ML-HSE06+SOC gives In0.4375Ga0.5625As0.6875P0.3125/Si0.125Ge0.75Sn0.125 on Ge(110) a predicted bandgap of In0.4375Ga0.5625As0.6875P0.3125 of 1.2 eV.